Estimates for ideal, clean interfaces

{"formula": "Al (001) bonded to HfGeO₄ (001)", "xc": "ML-estimated r2SCAN+rVV10", "remark": "this method failed a lab check: a work of adhesion's change between two substrates", "separation work [J m-2]": 1.53}
{"formula": "ZrSiSe (001) deposited on WN (101̄0)", "xc": "ML-estimated r2SCAN+rVV10", "ideal work of separation (W_sep) [J m-2]": 0.47}
{"formula": "Ta₂C (0001) deposited on HoTl (111)", "xc": "ML-estimated r2SCAN+rVV10", "ideal work of separation (W_sep) [J m-2]": 3.19}
{"formula": "P63/mmc Mg(10-11) on Cmcm ScSi(001)", "xc": "ML-estimated r2SCAN+rVV10", "ideal work of separation (W_sep) [J m-2]": 1.62}
{"formula": "P21/m PbTi3O7(001) on P21/c Ag2SiS3(10-1)", "xc": "ML-estimated r2SCAN+rVV10", "ideal work of separation (W_sep) [J m-2]": 0.47}
{"formula": "B₆O (0001) deposited on rhombohedral LaAlO₃ (0001)", "xc": "ML-estimated r2SCAN+rVV10", "ideal work of separation (W_sep) [J m-2]": 2.92}
{"formula": "P63mc MgTe(11-20) on Pnma BiF3(101)", "xc": "ML-estimated r2SCAN+rVV10", "ideal work of separation (W_sep) [J m-2]": 0.84}
{"formula": "ferroelectric orthorhombic HfO₂ (210) deposited on CdP₂ (110)", "xc": "ML-estimated r2SCAN+rVV10", "ideal work of separation (W_sep) [J m-2]": 1.03}
{"formula": "MgWO₄ (010) deposited on ErAuSn (110)", "xc": "ML-estimated r2SCAN+rVV10", "ideal work of separation (W_sep) [J m-2]": 1.07}
{"formula": "Ru₄Si₃ (001) deposited on RbTmO₂ (101̄1)", "xc": "ML-estimated r2SCAN+rVV10", "remark": "this method failed a lab check: work of separation", "ideal work of separation (W_sep) [J m-2]": 0.84}
{"formula": "Fe (110) bonded to Nb-ended NbB₂ (0001)", "xc": "ML-estimated r2SCAN+rVV10", "remark": "this method has passed no lab check, and failed one on pairs that react", "separation work [J m-2]": 5.16}
{"formula": "Ta₂Se (001) deposited on AlTi₄N₃ (0001)", "xc": "ML-estimated r2SCAN+rVV10", "ideal work of separation (W_sep) [J m-2]": 2.2}